Values estimated by a neural network for possibly hypothetical materials:

La0.5Y0.5ScO3/SrSnO3 heterostructure (substrate: BaTiO3(001)) by an ML model of a dielectric-dependent hybrid + spin-orbit coupling (remark: this method failed a lab check) => valence band offset Ev(La0.5Y0.5ScO3) − Ev(SrSnO3) 0.74 eV
PbHf0.25Ti0.75O3/KTaO3 heterostructure (substrate: PbHfO3(001)) by an ML model of a dielectric-dependent hybrid + spin-orbit coupling (remark: this method failed a lab check) => valence band offset Ev(PbHf0.25Ti0.75O3) − Ev(KTaO3) 0.79 eV
Ba0.5Pb0.5SnO3/Sr0.5Pb0.5ZrO3 heterostructure (substrate: NdScO3(001)) by an ML model of a dielectric-dependent hybrid + spin-orbit coupling (remark: this method failed a lab check) => valence band offset Ev(Ba0.5Pb0.5SnO3) − Ev(Sr0.5Pb0.5ZrO3) -0.92 eV
Sr0.5Pb0.5SnO3/Ba0.5Sr0.5Hf0.75Ti0.25O3 on Ba0.5Sr0.5ZrO3(001) by an ML model of a dielectric-dependent hybrid + spin-orbit coupling (remark: this method failed a lab check) => valence band offset Ev(Sr0.5Pb0.5SnO3) − Ev(Ba0.5Sr0.5Hf0.75Ti0.25O3) 0.52 eV
Y0.5Bi0.5Al0.75Sc0.25O3/SrHf0.75Sn0.25O3 heterostructure (substrate: NdScO3(001)) by an ML model of a dielectric-dependent hybrid + spin-orbit coupling (remark: this method failed a lab check) => valence band offset Ev(Y0.5Bi0.5Al0.75Sc0.25O3) − Ev(SrHf0.75Sn0.25O3) 1.22 eV
SrZr0.25Ge0.75O3/CaGeO3 on PrScO3(001) by an ML model of a dielectric-dependent hybrid + spin-orbit coupling (remark: this method failed a lab check) => valence band offset Ev(SrZr0.25Ge0.75O3) − Ev(CaGeO3) 0.12 eV
Sr0.5Pb0.5Zr0.25Ti0.75O3/PbZrO3 heterostructure (substrate: Ba0.5Pb0.5Sn0.5Ti0.5O3(001)) by an ML model of a dielectric-dependent hybrid + spin-orbit coupling (remark: this method failed a lab check) => valence band offset Ev(Sr0.5Pb0.5Zr0.25Ti0.75O3) − Ev(PbZrO3) -0.03 eV
K0.5Ag0.5TaO3/La0.5Y0.5ScO3 heterostructure (substrate: SrTiO3(001)) by an ML model of a dielectric-dependent hybrid + spin-orbit coupling (remark: this method failed a lab check) => valence band offset Ev(K0.5Ag0.5TaO3) − Ev(La0.5Y0.5ScO3) 0.27 eV
SrHf0.5Ti0.5O3/BiInO3 heterostructure (substrate: LaScO3(001)) by an ML model of a dielectric-dependent hybrid + spin-orbit coupling (remark: this method failed a lab check) => valence band offset Ev(SrHf0.5Ti0.5O3) − Ev(BiInO3) -0.93 eV
KTaO3/Ba0.5Pb0.5SnO3 heterostructure (substrate: BaZr0.25Ti0.75O3(001)) by an ML model of a dielectric-dependent hybrid + spin-orbit coupling (remark: this method failed a lab check) => valence band offset Ev(KTaO3) − Ev(Ba0.5Pb0.5SnO3) -0.12 eV
NaTa0.25Nb0.75O3/KTa0.5Nb0.5O3 heterostructure (substrate: LuGaO3(001)) by an ML model of a dielectric-dependent hybrid + spin-orbit coupling (remark: this method failed a lab check) => valence band offset Ev(NaTa0.25Nb0.75O3) − Ev(KTa0.5Nb0.5O3) -0.03 eV
β-Al1.25In0.5Ga0.25O3/β-Al1.25In0.25Ga0.5O3 on β-Al1.25Ga0.75O3(010) by an ML model of a dielectric-dependent hybrid + spin-orbit coupling (remark: this method failed a lab check) => valence band offset Ev(β-Al1.25In0.5Ga0.25O3) − Ev(β-Al1.25In0.25Ga0.5O3) 0.06 eV
LaGaO3/SrHfO3 on PbSnO3(001) by an ML model of a dielectric-dependent hybrid + spin-orbit coupling (remark: this method failed a lab check) => valence band offset Ev(LaGaO3) − Ev(SrHfO3) 0.51 eV
PbZr0.5Sn0.5O3/Ba0.5Pb0.5SnO3 heterostructure (substrate: Y0.5Bi0.5LuO3(001)) by an ML model of a dielectric-dependent hybrid + spin-orbit coupling (remark: this method failed a lab check) => valence band offset Ev(PbZr0.5Sn0.5O3) − Ev(Ba0.5Pb0.5SnO3) 0.65 eV
SrHfO3/AgSbO3 heterostructure (substrate: NdScO3(001)) by an ML model of a dielectric-dependent hybrid + spin-orbit coupling (remark: this method failed a lab check) => valence band offset Ev(SrHfO3) − Ev(AgSbO3) -1.08 eV
β-Al0.75In0.5Ga0.75O3/β-(In0.125Ga0.875)2O3 heterostructure (substrate: β-Ga2O3(010)) by an ML model of a dielectric-dependent hybrid + spin-orbit coupling (remark: this method failed a lab check) => valence band offset Ev(β-Al0.75In0.5Ga0.75O3) − Ev(β-In0.25Ga1.75O3) 0.08 eV
Y0.5Bi0.5ScO3/AgNbO3 heterostructure (substrate: PrScO3(001)) by an ML model of a dielectric-dependent hybrid + spin-orbit coupling (remark: this method failed a lab check) => valence band offset Ev(Y0.5Bi0.5ScO3) − Ev(AgNbO3) -0.02 eV
K0.5Ag0.5TaO3/PbTiO3 on AgNbO3(001) by an ML model of a dielectric-dependent hybrid + spin-orbit coupling (remark: this method failed a lab check) => valence band offset Ev(K0.5Ag0.5TaO3) − Ev(PbTiO3) -0.90 eV
K0.5Na0.5Ta0.5Nb0.5O3/Ca0.5Pb0.5Sn0.5Ti0.5O3 heterostructure (substrate: SrTiO3(001)) by an ML model of a dielectric-dependent hybrid + spin-orbit coupling (remark: this method failed a lab check) => valence band offset Ev(K0.5Na0.5Ta0.5Nb0.5O3) − Ev(Ca0.5Pb0.5Sn0.5Ti0.5O3) -1.27 eV
Y0.5Bi0.5ScO3/AgSbO3 heterostructure (substrate: SrTiO3(001)) by an ML model of a dielectric-dependent hybrid + spin-orbit coupling (remark: this method failed a lab check) => valence band offset Ev(Y0.5Bi0.5ScO3) − Ev(AgSbO3) 0.36 eV
β-Al0.75In0.5Ga0.75O3/β-(In0.125Ga0.875)2O3 heterostructure (substrate: β-In2S3(001)) by an ML model of a dielectric-dependent hybrid + spin-orbit coupling (remark: this method failed a lab check) => valence band offset Ev(β-Al0.75In0.5Ga0.75O3) − Ev(β-In0.25Ga1.75O3) 0.04 eV
AgNbO3/SrHfO3 heterostructure (substrate: BaTiO3(001)) by an ML model of a dielectric-dependent hybrid + spin-orbit coupling (remark: this method failed a lab check) => valence band offset Ev(AgNbO3) − Ev(SrHfO3) 1.25 eV
β-Al0.25In0.25Ga1.5O3/β-AlGaO3 heterostructure (substrate: β-Al0.25Ga1.75O3(010)) by an ML model of a dielectric-dependent hybrid + spin-orbit coupling (remark: this method failed a lab check) => valence band offset Ev(β-Al0.25In0.25Ga1.5O3) − Ev(β-AlGaO3) 0.03 eV
β-Al1.25In0.5Ga0.25O3/β-(In0.125Ga0.875)2O3 heterostructure (substrate: β-Ga2O3(010)) by an ML model of a dielectric-dependent hybrid + spin-orbit coupling (remark: this method failed a lab check) => valence band offset Ev(β-Al1.25In0.5Ga0.25O3) − Ev(β-In0.25Ga1.75O3) -0.11 eV